# Neural-network predictions for real and hypothetical materials

We ran ML-GW (G0W0@r²SCAN) on Li3P3Sc2Se6Tl4 [No. 2] and found that its predicted band-gap energy is 1.78 eV. We ran an ML model of a learned potential on non-crystalline lanthanum silicon oxynitride (Si/(La+Si) = 0.33, N/(N+O) = 0.19) and found that its mass density (ρ) is 5.35 g/cm^3. When Si3TiY [No. 194] is calculated with ML-r²SCAN, the predicted band-gap energy is 0.00 eV. When the HfN(100)/1L PbI2 junction is calculated with ML-r²SCAN+rVV10 with HSE06 band edges (remark: this method failed a lab check), the Schottky barrier height for electrons is 0.51 eV. We ran ML-r²SCAN+rVV10 with HSE06 band edges on a film of Mo3Ge(110) on Bi2Te3(0001) (remark: this method failed a lab check) and found that its Schottky barrier height for electrons is -0.54 eV. When Zn(0001) deposited on BaO(001) (rock salt type) is calculated with ML-r²SCAN+rVV10 with HSE06 band edges, the Schottky barrier height for electrons is 1.25 eV. When Cl2CuO4Rb2S [No. 62] is calculated with ML-HSE, the predicted band-gap energy is 3.58 eV. When amorphous Mg64W22In14 oxide is calculated with ML-r²SCAN+rVV10 (remark: a learned potential made the glass), the mass density (ρ) is 5.14 g/cm^3. When CaCl4Zn [No. 14] is calculated with ML-r²SCAN, the effective mass (holes) is 4.5 m_e. We ran ML-r²SCAN on AgBe2GaSe4 [I-42m] and found that its isotropic average of the lattice thermal conductivity tensor at 300 K without isotopic disorder (phonon Boltzmann equation, r2SCAN meta-GGA) is 6.0 W/(m·K). We ran ML-r²SCAN on Al2Cr2FeMn [No. 99] and found that its Drude plasma energy ħΩ_p is 2.38 eV. We ran ML-r²SCAN on BaHo2O11Sr5Zn2 [No. 9] and found that its electronic contribution to the dielectric constant from r2SCAN is 3.83.